# A fitted model's guesses for possibly hypothetical materials (not first-principles results)

Calculations on a Li(110) coating on RuSi(110) with ML-r2SCAN+rVV10 (remark: this method failed a lab check) yield an interfacial work of separation of 2.27 J/m^2.